Within ML-r2SCAN+rVV10, bilayer CdAlCl4 (remark: this method failed a lab check) is found to have an ideal work of separation of 0.165 J m-2.
amorphous Ga8N13Te46Se33 was studied in ML-r2SCAN+rVV10 (remark: a learned potential made the glass), where its density (d) equals 5.07 g cm⁻³.
Cm InGa3N4(010) [wurtzite (11-20)] on F-43m LiAlGe(110) was studied in ML-r2SCAN+rVV10 with HSE06 band edges, where its hole barrier from InGa₃N₄ into LiAlGe equals -1.93 eV.
Within ML-r2SCAN+rVV10, the (111) surface of Ca₂YSb₄Au₃ (I4̄3d, No. 220) (from the bulk band edges) is found to have an E_vac − E_VBM of 4.65 eV.